{"compound": "CuMnGaS3", "space_group": "I-42d, tetragonal", "method": "ML-DFT (r2SCAN)", "bulk modulus B [GPa]": 75}
{"compound": "Hf3Ti8AlSi4", "space_group": "Fm-3m, cubic", "system": "(110) facet", "method": "an ML model of the study of adsorption in HSE06+D4 (starting from r2SCAN's structures)", "ΔE_ads of H (HSE06-D4) [eV]": -1.52}
{"compound": "monoclinic double perovskite Sr2DyTaO6", "system": "neutral dysprosium-site vacancy, Dy-rich limit", "method": "ML-DFT (r2SCAN)", "defect formation energy [eV]": 13.84}
{"compound": "Ca2Pt3In5", "space_group": "Cmc21, orthorhombic", "method": "ML-DFT (r2SCAN)", "Drude plasma frequency [eV]": 3.70}